Estimated by a model fitted to DFT

ML-r²SCAN+rVV10 run on cubic rhodium silicide (110) on a X1-La2SiO5(010) substrate (remark: this method failed a lab check: work of separation) finished: work of separation per unit area = 1.01 J/m²
ML-r²SCAN+rVV10 run on cubic niobium-tin(110) on a chalcopyrite zinc tin antimonide (110) substrate (remark: this method failed a lab check: work of separation) finished: work of separation per unit area = 3.06 J/m²
ML-r²SCAN+rVV10 run on cubic PtSn2(111) on a cubic PtAl(111) substrate finished: work of separation per unit area = 2.21 J/m²
ML-r²SCAN+rVV10 run on B2 TiTc(100) on a cubic potassium chloride (110) substrate (remark: this method failed a lab check: work of separation) finished: work of separation per unit area = 0.54 J/m²